Estimated by a model fitted to DFT

4H-SiC [P63mc], Mo_C-C_i pair by estimated HSE06 => binding energy (positive if they attract) (Mo_C(+1) + C_i(0) → Mo_C–C_i(+1)) 1.69 eV
cubic BN, Ag substituting for B immediately neighbouring a vacancy on the N sublattice by estimated HSE06 => binding energy (positive if they attract) (Fermi level at mid-gap) 5.06 eV
β-Si3N4, Sr on Si's site next to interstitial O by estimated HSE06 => binding energy (positive if they attract) (Sr_Si(-2) + O_i(0) → Sr_Si–O_i(-2)) 1.3 eV
α-Al2O3, complex of Lu substituting for Al and the Hf_Al substitutional defect at nearest-neighbour separation by ML-estimated HSE06 => binding energy for E_F pinned at the valence band's top -0.13 eV
anatase TiO2 [I41/amd], Si_Ti substitutional defect and an interstitial Cu atom on neighbouring sites by surrogate HSE06 => binding energy of the pair in charge state +2 0.42 eV
wurtzite AlN [P63mc], empty Al lattice site adjacent to interstitial Li by ML-estimated HSE06 => binding energy (positive if they attract) (between neutral defects) 6.02 eV
zinc-blende ZnS [F-43m], V_S defect and the Mo_Zn substitutional defect on neighbouring sites by estimated HSE06 => binding energy (positive if they attract) (Mo_Zn(+1) + v_S(+2) → Mo_Zn–v_S(+3)) -0.69 eV
quartz-type GeO2, Zr atom occupying a Ge site beside Hf at a Ge site by estimated HSE06 => equilibrium binding energy at the host's own trapped hole's level 0.25 eV
monoclinic HfO2, As_O-Co_i complex by ML-predicted HSE06 => neutral-state association energy 2.55 eV
bulk 2H-MoS2, Be substituting for Mo paired with a F_i interstitial by estimated HSE06 => fixed-charge binding energy (q = -2) 0.19 eV
α-quartz SiO2 [P3221], vacant Si site adjacent to the Si_O substitutional defect by ML-estimated HSE06 => stabilization energy of the pair in Si_O(-1) + v_Si(-2) → Si_O–v_Si(-3) 5.93 eV
silicon, extra Co atom between lattice sites directly beside Se at a site normally held by Si by ML-HSE06 => defect-pair binding energy for Se_Si(+1) + Co_i(+1) → Se_Si–Co_i(+2) -0.22 eV